Surrogate-model predictions

| crystal | space group | system | functional | remark | thermodynamic -4/-5 level above the valence band [eV] |
|---|---|---|---|---|---|
| HfO2 | Pca21 | single Fe interstitial immediately neighbouring Mn at an interstitial site | estimated HSE06 | shallow levels aren't counted | 5.98 |